Properties predicted by machine learning

According to ML-DFT (r2SCAN), Na2AlPu3O12 (R-3m) has a distance to the next conduction band of its spin of 0.0 eV.

According to ML-r²SCAN+U, YVMoO6 (P-31c) has a distance to the next conduction band of its spin of 0.0 eV.

At the ML-DFT (r2SCAN) level, Na3Sr2NpS6 (C2/m) shows a distance to the next conduction band of its spin of 0.0 eV.

According to ML-r²SCAN+U, Fr2BiMoF6 (Fm-3m) has a distance to the next conduction band of its spin of 0.2 eV.

At the ML-r²SCAN+rVV10 level, Ge4H6CuN6Na2O4 (P2/c) shows a distance to the next conduction band of its spin of 0.0 eV.

According to ML-r²SCAN+U+rVV10, Tl2MnCl3F (Immm) has a distance to the next conduction band of its spin of 0.4 eV.

According to ML-r²SCAN+U+rVV10, K3MnI7 (P4/mbm) has a distance to the next conduction band of its spin of 0.0 eV.

At the ML-DFT (r2SCAN) level, SrGd2PtS5 (P4/mbm) shows a distance to the next conduction band of its spin of 0.1 eV.

At the ML-r²SCAN+U level, MnGeO3 (Pbcn) shows a distance to the next conduction band of its spin of 1.9 eV.

According to ML-r²SCAN+U, Sr9NbCrNi3O16 (P2/c) has a distance to the next conduction band of its spin of 0.0 eV.

According to ML-DFT (r2SCAN), SrBi6V4O20 (P-1) has a distance to the next conduction band of its spin of 0.0 eV.

According to ML-DFT (r2SCAN), Zn2CuP9C27 (P-43m) has a distance to the next conduction band of its spin of 0.0 eV.

According to ML-r²SCAN+U, Rb2MnFeF6 (Cmce) has a distance to the next conduction band of its spin of 0.0 eV.

According to ML-r²SCAN+U, Mn3SbP6Te2O24 (P1) has a distance to the next conduction band of its spin of 0.1 eV.

According to ML-r²SCAN+U+rVV10, GeMn2TcCl8 (P2/m) has a distance to the next conduction band of its spin of 0.1 eV.

According to ML-DFT (r2SCAN), KCoPu2O4 (Cmcm) has a distance to the next conduction band of its spin of 0.0 eV.

At the ML-r²SCAN+U level, K2LaCeO4 (P2/m) shows a distance to the next conduction band of its spin of 0.1 eV.

At the ML-r²SCAN+U level, Mn3(SbO4)(OH)4 (Pnma) shows a distance to the next conduction band of its spin of 0.5 eV.

According to ML-r²SCAN+rVV10, B22H22CoN4O6 (P-1) has a distance to the next conduction band of its spin of 0.6 eV.

At the ML-r²SCAN+U level, Sr3MnSn2O9 (P-3m1) shows a distance to the next conduction band of its spin of 0.4 eV.

At the ML-r²SCAN+U level, Cs4CoF7 (P-1) shows a distance to the next conduction band of its spin of 0.0 eV.

According to ML-r²SCAN+rVV10, C10H6CuN6O8 (P-1) has a distance to the next conduction band of its spin of 0.2 eV.

At the ML-DFT (r2SCAN) level, Li4Ce4Te4S3O (R-3) shows a distance to the next conduction band of its spin of 0.0 eV.

According to ML-r²SCAN+rVV10, IrAsSe (R-3) has a distance to the next conduction band of its spin of 0.1 eV.